Estimates for ideal, clean interfaces

cubic MgPd (110)/perovskite YScO3 (100) stack
functional: surrogate r²SCAN+rVV10
remark: this method failed a lab check: work of separation
interface separation energy: 1.52 J/m²

Pb (001)/rock salt-structured HfN (110) interface
functional: surrogate r²SCAN+rVV10
remark: this method has passed no lab check, and failed one on pairs that react
work of interfacial separation per unit area: 1.92 J/m²

Fd-3m LuRh2(100) on R3c LiTaO3(11-20)
functional: surrogate r²SCAN+rVV10
remark: this method failed a lab check: work of separation
interface separation energy: 1.9 J/m²

monoclinic MoO2 (100)/palmierite-type Ba3V2O8 (0001) stack
functional: surrogate r²SCAN+rVV10
remark: this method failed a lab check: work of separation
interface separation energy: 0.55 J/m²

hexagonal NbSi2 (0001)/hexagonal CdS (0001)A stack
functional: surrogate r²SCAN+rVV10
remark: this method failed a lab check: work of separation
interface separation energy: 1.39 J/m²

trigonal Co2AlSi2 (0001)/tetragonal MnF2 (110) stack
functional: surrogate r²SCAN+rVV10
remark: this method failed a lab check: work of separation
interface separation energy: 0.78 J/m²

V(110) on WB(112) (α-MoB structure)
functional: surrogate r²SCAN+rVV10
remark: this method has passed no lab check, and failed one on pairs that react
work of interfacial separation per unit area: 5.48 J/m²

hexagonal WS2 (0001)/cubic CsPbCl3 (110) stack
functional: surrogate r²SCAN+rVV10
interface separation energy: 0.21 J/m²

cubic MgPd (100)/tetragonal FeF2 (001) stack
functional: surrogate r²SCAN+rVV10
remark: this method failed a lab check: work of separation
interface separation energy: 2.1 J/m²

L12 NbRh3 (110)/cubic MgSe2 (110) stack
functional: surrogate r²SCAN+rVV10
remark: this method failed a lab check: work of separation
interface separation energy: 3.22 J/m²

P63/mcm Y5Ge3(10-10) on Pm-3m MgPd(110)
functional: surrogate r²SCAN+rVV10
interface separation energy: 2.41 J/m²

P-6m2 MoP(10-11) on P42/mnm RuO2(100)
functional: surrogate r²SCAN+rVV10
interface separation energy: 3.11 J/m²

B2 YAg (111)/hexagonal AuSn (0001) stack
functional: surrogate r²SCAN+rVV10
interface separation energy: 3.33 J/m²

Tl (0001)/C-terminated antiperovskite-structured Ti3AlC (001) interface
functional: surrogate r²SCAN+rVV10
remark: this method has passed no lab check, and failed one on pairs that react
work of interfacial separation per unit area: 1.5 J/m²

orthorhombic YGe3 (010)/hexagonal Ru (10-10) stack
functional: surrogate r²SCAN+rVV10
interface separation energy: 4.71 J/m²

cubic AuZn (110)/A15 Cr3Si (100) stack
functional: surrogate r²SCAN+rVV10
interface separation energy: 3.03 J/m²